# Surrogate-model predictions for materials that may not exist (not calculations)

GeO2–Sc2O3–La2O3–B2O3 glass (51.9 mol% GeO2, 22.2 mol% Sc2O3, 15.6 mol% La2O3, 10.4 mol% B2O3)
functional: ML-r²SCAN with HSE06's shift
remark: a learned potential made the glass; this method failed a lab check
predicted Tauc bandgap Eg: 5.4 eV